Rough figures, taken from calculations and perturbed at random.

[approximate HSE06] The metastable (-3/-4) charge transition level below the CBM for the Va_Al–Sr_La center in rhombohedral perovskite AlLaO3 is about 4.01 eV.
In approximate r²SCAN, the energy of the substitutional solute in the first atomic layer on the Ge side, relative to the primary interface site associated with B in place of Ge or Si at the interface of Ge on Si(110) (1.59×10¹⁴ per cm²) is 0.1 eV.
With approximate r²SCAN, the energy of the lowest-lying structure found with net charge 0 and pair distance 5.68 Å, referenced to the closest pair for the Sb_Ge–In_Ge center in diamond-cubic Ge (Fd-3m) is about 0.08 eV.
The E_mig for 3D diffusion for Va_Mo-mediated Ta_Mo diffusion in Mo (Im-3m, bcc), according to approximate r²SCAN, is about 2.01 eV.
Result for the H_i–Va_Cd center in sphalerite-type CdTe, approximate r²SCAN level, E_bind (Va_Cd (q = 0) + H_i (q = +1) ⇌ (Va_Cd-H_i) (q = +1), positive = bound): 0.81 eV.
With the approximate r2SCAN with HSE06 band edges functional, the Schottky barrier to the valence band for NbNi3 on a BP(001) substrate (remark: this method failed its lab check) works out to 0.81 eV.
As for interstitial chlorine at the interface of germanium grown on (001)-oriented silicon (0.84×10¹⁴ atoms/cm²) (remark: another sort of site lies lower), the energy of segregation from the silicon interior to the interface with approximate r²SCAN comes out at about -0.03 eV.
Within the approximate HSE06 + SOC approximation, the valence band offset ΔEv (positive if lower in Zn0.8125Cd0.1875S0.4375Te0.5625) for the In0.5Al0.3125Ga0.1875As–Zn0.8125Cd0.1875S0.4375Te0.5625 heterointerface, strained to InP (110) takes the value 0.06 eV.
The valence band offset ΔEv (positive if lower in GaSe) obtained with approximate r2SCAN+rVV10 with HSE06 band edges for the Bi2Se3(0001)/ε-GaSe(0001) heterojunction is about 0.2 eV.
We consider interstitial Fe diffusion in GaN (P63mc, wurtzite, q = +1, unpaired electrons: 3), for which the approximate r²SCAN 2D migration barrier in the (0 0 1) plane is about 1.04 eV.
For reference, the approximate HSE06 (0/-1) charge transition level above the VBM for the Ti_Al–Sc_Al center in wurtzite AlN is about 4.79 eV.
Here the migration barrier ΔEm in all three dimensions (upper limit) for Ru migration by the interstitial mechanism in SnO2 (P42/mnm, rutile, charge +3, unpaired electrons: 1) (remark: r2SCAN's barrier changed by -0.32 eV from the smaller supercell to the larger, so it may not be converged in the cell's size; If the spin changes on the way, to 3 unpaired electrons, the barrier in r2SCAN could be as low as 1.95 eV; If the spin changes on the way, to 3 unpaired electrons, the barrier in HSE06 could be as low as 2.03 eV) is given by approximate r²SCAN as about 1.77 eV.
With the approximate HSE06 functional, the E_bind (neutral defects, positive = bound) for the Ge_Si–Al_Si center in c-Si works out to -0.3 eV.
